Estimates for ideal, clean interfaces

P4/nmm LaOF(101) on P43212 Cu2S(102) | estimated r2SCAN+rVV10 | W_sep 0.79 J/m²
orthorhombic SnS (100) covered by tetragonal MnPd (110) | estimated r2SCAN+rVV10 (remark: this method failed a lab check: work of separation) | W_sep 1.29 J/m²
trigonal Li2ZrF6 (10-10) covered by trigonal Ti3O (10-10) | estimated r2SCAN+rVV10 (remark: this method failed a lab check: work of separation) | W_sep 1.16 J/m²
cubic Cs2SnCl6 (110) covered by rhombohedral LaAlO3 (10-14) | estimated r2SCAN+rVV10 | W_sep 0.26 J/m²
tetragonal PaAs2 (001) covered by cubic Laves phase YPt2 (111) | estimated r2SCAN+rVV10 | W_sep 2.28 J/m²
rhombohedral RbSmO2 (0001) covered by hexagonal MgB2 (10-11) | estimated r2SCAN+rVV10 (remark: this method failed a lab check: work of separation) | W_sep 0.34 J/m²
film of Ca (001) on X1 oxyorthosilicate-type La2SiO5 (−101) | estimated r2SCAN+rVV10 (remark: this method failed a lab check: a work of adhesion's change between two substrates) | W_sep 0.91 J/m²
P4/mmm FePt(100) on P-3m1 Ge2As2Te5(0001) | estimated r2SCAN+rVV10 (remark: this method failed a lab check: work of separation) | W_sep 1.83 J/m²
tetragonal TaAs (101) covered by cubic VH2 (111) | estimated r2SCAN+rVV10 | W_sep 2.31 J/m²
rhombohedral Ba2BiSbO6 (10-14) covered by tetragonal BaHfN2 (001) | estimated r2SCAN+rVV10 | W_sep 0.69 J/m²
monoclinic ZrTe3 (001) covered by monoclinic Ti8Se3 (001) | estimated r2SCAN+rVV10 | W_sep 1.81 J/m²
orthorhombic YSi (111) covered by Cu3Au-type PaIr3 (100) | estimated r2SCAN+rVV10 | W_sep 4.28 J/m²